According to ML-r2SCAN+rVV10 with HSE06 band edges, a phosphorus dopant on a tellurium site in Cu2 Mg1 Se1 Si1 Te3 (space group Cm) (remark: further charges may be stable) has a (0/−1) acceptor level above the valence band of 0.1 eV. At the ML-r2SCAN+rVV10 with HSE06 band edges level, Ba vacancy in Ba2PdSe (space group R-3m) (remark: further charges may be stable) shows a (0/−1) acceptor level above the valence band of 0.4 eV. According to ML-HSE06, a phosphorus dopant on an oxygen site in Ag2 Cd1 O4 (space group I4_1/a) (remark: further charges may be stable) has a (0/−1) acceptor level above the valence band of 2.0 eV. According to ML-DD-RSH-CAM, a cobalt dopant on a sulfur site in Ag2 Hg1 S2 Se2 Si1 (space group Fmm2) (remark: further charges may be stable) has a (0/−1) acceptor level above the valence band of 1.3 eV. According to ML-HSE06, a copper interstitial defect in tricalcium tungstate (Ca3WO6) (space group R-3) (remark: further charges may be stable) has a (0/−1) acceptor level above the valence band of 4.4 eV. According to ML-HSE06, Mg on Er's site in KErO2 (space group R-3m) (remark: further charges may be stable; 4f levels left out) has a (0/−1) acceptor level above the valence band of 0.8 eV. According to ML-DD-RSH-CAM, antisite cadmium on the tellurium sublattice in Cd2 Mg1 Se1 Te2 (space group Cc) (remark: further charges may be stable) has a (0/−1) acceptor level above the valence band of 2.4 eV. At the ML-HSE06 level, a nickel dopant on a tin site in Mg2 P4 Si1 Sn1 (space group I-4) (remark: further charges may be stable) shows a (0/−1) acceptor level above the valence band of 0.7 eV. At the ML-HSE06 level, Co on O's site in Ba2TbNbO6 (space group I4/m) (remark: further charges may be stable; 4f levels left out) shows a (0/−1) acceptor level above the valence band of 3.4 eV. At the ML-r2SCAN with HSE06 band edges level, interstitial S in TbPS4 (space group I41/amd) (remark: further charges may be stable; 4f levels left out) shows a (0/−1) acceptor level above the valence band of 2.4 eV. At the ML-r2SCAN with HSE06 band edges level, a hydrogen interstitial defect in zinc cyanamide (ZnCN2) (space group I-4m2) (remark: further charges may be stable) shows a (0/−1) acceptor level above the valence band of 2.4 eV. According to ML-HSE06, a magnesium dopant on a silicon site in Ca1 O5 Pt1 Si1 (space group C2/c) (remark: further charges may be stable) has a (0/−1) acceptor level above the valence band of 0.2 eV. At the ML-HSE06 level, a nitrogen dopant on an oxygen site in Bi1 Mg1 O5 V1 (space group P2_1/c) (remark: further charges may be stable) shows a (0/−1) acceptor level above the valence band of 1.7 eV. At the ML-HSE06 level, an oxygen vacancy in bismuth oxysulfide (Bi2O2S) (space group P-3m1) (remark: further charges may be stable) shows a (0/−1) acceptor level above the valence band of 1.9 eV. According to ML-HSE06, antisite tin on the phosphorus sublattice in Al3 P5 Sn1 Zn1 (space group P1) (remark: further charges may be stable) has a (0/−1) acceptor level above the valence band of 1.0 eV. At the ML-HSE06 level, a dysprosium self-interstitial in Al1 Dy3 O6 (space group Cmc2_1) (remark: further charges may be stable; 4f levels left out) shows a (0/−1) acceptor level above the valence band of 5.6 eV. At the ML-r2SCAN with HSE06 band edges level, a copper dopant on a magnesium site in magnesium phosphide (Mg3P2) (space group Ia-3) (remark: further charges may be stable) shows a (0/−1) acceptor level above the valence band of 0.9 eV. According to ML-r2SCAN with HSE06 band edges, a lithium dopant on a beryllium site in Be2 Ge1 (space group I4) (remark: further charges may be stable) has a (0/−1) acceptor level above the valence band of 0.0 eV. At the ML-DD-RSH-CAM level, Al on Se's site in AgAlSe2 (space group I-42d) (remark: further charges may be stable) shows a (0/−1) acceptor level above the valence band of 2.1 eV. According to ML-r2SCAN+rVV10 with HSE06 band edges, a tin dopant on an antimony site in ordered In0.25Al0.75Sb (space group P-43m) (remark: further charges may be stable) has a (0/−1) acceptor level above the valence band of 0.2 eV. At the ML-HSE06 level, a manganese dopant on a zirconium site in O9 Pb3 Ti2 Zr1 (space group Pmm2) (remark: further charges may be stable) shows a (0/−1) acceptor level above the valence band of 1.3 eV. At the ML-r2SCAN+rVV10 with HSE06 band edges level, a niobium dopant on a molybdenum site in molybdenum diselenide (MoSe2) (space group P6_3/mmc) (remark: further charges may be stable) shows a (0/−1) acceptor level above the valence band of 0.1 eV. At the ML-r2SCAN+rVV10 with HSE06 band edges level, a nitrogen dopant on a selenium site in As2 Ca1 Se4 (space group P2_1/c) (remark: further charges may be stable) shows a (0/−1) acceptor level above the valence band of 0.2 eV. At the ML-HSE06 level, As vacancy in Sr2CuAsTe (space group P63/mmc) (remark: further charges may be stable) shows a (0/−1) acceptor level above the valence band of 1.2 eV. At the ML-r2SCAN with HSE06 band edges level, antisite sulfur on the sodium sublattice in Hf2 Na1 S6 Sc1 (space group Cc) (remark: further charges may be stable) shows a (0/−1) acceptor level above the valence band of 1.1 eV. According to ML-r2SCAN with HSE06 band edges, F on O's site in SrLaMgTaO6 (space group Pc) (remark: further charges may be stable) has a (0/−1) acceptor level above the valence band of 5.3 eV. According to ML-HSE06, a selenium dopant on an iodine site in rhenium triiodide (ReI3) (space group P2_1/m) (remark: further charges may be stable) has a (0/−1) acceptor level above the valence band of 1.0 eV. According to ML-HSE06, a scandium dopant on a gallium site in ordered GaSb0.125P0.875 (space group F-43m) (remark: further charges may be stable) has a (0/−1) acceptor level above the valence band of 1.7 eV. According to ML-r2SCAN with HSE06 band edges, a silicon dopant on a phosphorus site in Ce1 Fe4 P12 (space group Im-3) (remark: further charges may be stable) has a (0/−1) acceptor level above the valence band of 0.1 eV. At the ML-r2SCAN with HSE06 band edges level, a cobalt dopant on a magnesium site in Mg1 P10 Si7 (space group P1) (remark: further charges may be stable) shows a (0/−1) acceptor level above the valence band of 1.3 eV. According to ML-DD-RSH-CAM, a niobium dopant on a hafnium site in Hf3 O8 Sn1 (space group P2) (remark: further charges may be stable) has a (0/−1) acceptor level above the valence band of 5.5 eV. At the ML-HSE06 level, a tantalum self-interstitial in K4 O7 Rh1 Ta1 Zn1 (space group C2/c) (remark: further charges may be stable) shows a (0/−1) acceptor level above the valence band of 2.7 eV.